Estimates, from a fitted model

Columns: ML-estimated fundamental band gap [electron-volts]; ML-estimated melting temperature T_m [K]
Ca3.35Pr0.594Tm0.066Bi3 = 0.30, 1635
CsCr2F7 = 3.96, 1201
K2V0.94Mo0.06CuS4 = 1.84, 1041
Ba0.4Ca3.6P2Te = 1.87, 1797
Gd4O6Se6Si3 = 2.82, 1509
Y0.9Gd0.1O1.4H0.2 = 5.23, 2277
Cd3Cl8K2S2 = 3.66, 660
hexagonal Al0.25In0.75Se [P-6m2, #187] = 1.66, 1098
trigonal GaLaO6S [P-31c, #163] = 6.35, 1512
La0.95Dy0.05Zn3P3 = 0.40, 1495
CaTiPdF8 = 3.06, 954
BiNbO6Sr2 = 2.88, 1865
Sb2C19O9F10 = 2.81, 517
As2BiLuO8 = 3.75, 1465
Bi5O9Sb = 2.77, 1098
TaTe3Tl = 0.06, 1154